ZrSnSe4 [P2/m]
functional: ML-r2SCAN meta-GGA
interband ε<sub>2</sub> at 0.75 eV: 1.32

monoclinic TaZn<sub>3</sub>Pd<sub>9</sub>Au<sub>6</sub> [C2/m, no. 12]
functional: ML-r2SCAN meta-GGA
interband ε<sub>2</sub> at 0.75 eV: 49.8

YRuSn2 [Cmcm]
functional: ML-r2SCAN meta-GGA
interband ε<sub>2</sub> at 0.75 eV: 22.7

trigonal Ta<sub>3</sub>NiTe<sub>21</sub>Ir<sub>6</sub>Pt<sub>17</sub> [P3m1, no. 156]
functional: ML-r2SCAN meta-GGA
interband ε<sub>2</sub> at 0.75 eV: 25.3

cubic Cu<sub>6</sub>Ta<sub>2</sub>B [Fm-3m, no. 225]
functional: ML-r2SCAN meta-GGA
interband ε<sub>2</sub> at 0.75 eV: 47.5

tetragonal La<sub>2</sub>Cu<sub>4</sub>SnAs<sub>3</sub> [P-4m2, no. 115]
functional: ML-r2SCAN meta-GGA
interband ε<sub>2</sub> at 0.75 eV: 26.1

orthorhombic Y<sub>2</sub>MgCo<sub>2</sub> [Cmmm, no. 65]
functional: ML-r2SCAN meta-GGA
interband ε<sub>2</sub> at 0.75 eV: 34.2

LaCu5Au7 [Imm2]
functional: ML-r2SCAN meta-GGA
interband ε<sub>2</sub> at 0.75 eV: 79

monoclinic InPd<sub>3</sub>Ge<sub>4</sub> [P2<sub>1</sub>/m, no. 11]
functional: ML-r2SCAN meta-GGA
interband ε<sub>2</sub> at 0.75 eV: 52

CaSmGaGe [Pmma]
functional: ML-r2SCAN meta-GGA
interband ε<sub>2</sub> at 0.75 eV: 19.8

trigonal Ni<sub>2</sub>Ir<sub>5</sub>Pt<sub>2</sub> [P-3m1, no. 164]
functional: ML-r2SCAN meta-GGA
interband ε<sub>2</sub> at 0.75 eV: 130

monoclinic Sn<sub>4</sub>PTeS<sub>2</sub> [P2/m, no. 10]
functional: ML-r2SCAN+rVV10
interband ε<sub>2</sub> at 0.75 eV: 7.8

SrCuZnGa [R3m]
functional: ML-r2SCAN meta-GGA
interband ε<sub>2</sub> at 0.75 eV: 28.2

cubic TmHg [Pm-3m, no. 221]
functional: ML-r2SCAN meta-GGA
interband ε<sub>2</sub> at 0.75 eV: 11.4

tetragonal CoCr<sub>2</sub>PtN [P4/mmm, no. 123]
functional: ML-r2SCAN meta-GGA
interband ε<sub>2</sub> at 0.75 eV: 42.7

tetragonal Zr<sub>2</sub>NbIn [I4/mmm, no. 139]
functional: ML-r2SCAN meta-GGA
interband ε<sub>2</sub> at 0.75 eV: 46.4

Mg3Sc3Ag2Sn4Ir3 [I-4m2]
functional: ML-r2SCAN meta-GGA
interband ε<sub>2</sub> at 0.75 eV: 33.8

tetragonal Al<sub>2</sub>Ga<sub>3</sub>Fe<sub>3</sub>Ni<sub>2</sub>B<sub>5</sub> [I-4m2, no. 119]
functional: ML-r2SCAN meta-GGA
interband ε<sub>2</sub> at 0.75 eV: 30.7

rhombohedral Fe<sub>2</sub>Mn<sub>3</sub>Si [R-3m, no. 166]
functional: ML-r2SCAN meta-GGA
interband ε<sub>2</sub> at 0.75 eV: 51.0

Fe4CuRhSi2 [P-4m2]
functional: ML-r2SCAN meta-GGA
interband ε<sub>2</sub> at 0.75 eV: 23.3

orthorhombic BaEu<sub>2</sub>CoTe<sub>5</sub> [Immm, no. 71]
functional: ML-r2SCAN+U
interband ε<sub>2</sub> at 0.75 eV: 8.0

orthorhombic Y<sub>2</sub>ZrMnPt<sub>2</sub>Zn<sub>3</sub> [Amm2, no. 38]
functional: ML-r2SCAN meta-GGA
interband ε<sub>2</sub> at 0.75 eV: 56

orthorhombic AlPdCu<sub>2</sub> [Pnma, no. 62]
functional: ML-r2SCAN meta-GGA
interband ε<sub>2</sub> at 0.75 eV: 51

monoclinic Sr<sub>2</sub>IrAs<sub>2</sub> [C2/m, no. 12]
functional: ML-r2SCAN+rVV10
interband ε<sub>2</sub> at 0.75 eV: 18.9

Sr2AuZnSn2 [P-6m2]
functional: ML-r2SCAN meta-GGA
interband ε<sub>2</sub> at 0.75 eV: 11.3

tetragonal CaPd<sub>2</sub>Al<sub>2</sub> [I4/mmm, no. 139]
functional: ML-r2SCAN meta-GGA
interband ε<sub>2</sub> at 0.75 eV: 51

LiAl7Fe4CoAu [P4/mmm]
functional: ML-r2SCAN meta-GGA
interband ε<sub>2</sub> at 0.75 eV: 39.0

tetragonal Ba<sub>2</sub>Ni<sub>4</sub>Tl<sub>3</sub>Ga [P-4m2, no. 115]
functional: ML-r2SCAN meta-GGA
interband ε<sub>2</sub> at 0.75 eV: 42.7

trigonal SnZn<sub>5</sub>In<sub>6</sub> [P-31m, no. 162]
functional: ML-r2SCAN meta-GGA
interband ε<sub>2</sub> at 0.75 eV: 100

KMg3IrRh [Fm-3m]
functional: ML-r2SCAN meta-GGA
interband ε<sub>2</sub> at 0.75 eV: 19.6

tetragonal V<sub>12</sub>IrSi<sub>3</sub> [I-4c2, no. 120]
functional: ML-r2SCAN meta-GGA
interband ε<sub>2</sub> at 0.75 eV: 72

hexagonal LaAu<sub>3</sub>In<sub>2</sub> [P6<sub>3</sub>/mmc, no. 194]
functional: ML-r2SCAN meta-GGA
interband ε<sub>2</sub> at 0.75 eV: 60